formula; method; remark; work of separation (WoS) [J m-2]
Ce(001) deposited on Si-terminated V3Si(111); ML-r2SCAN+rVV10; this method failed a lab check; 3.10
Ca(111) deposited on N-terminated Ta2N(−12−11); ML-r2SCAN+rVV10; this method failed a lab check; 2.11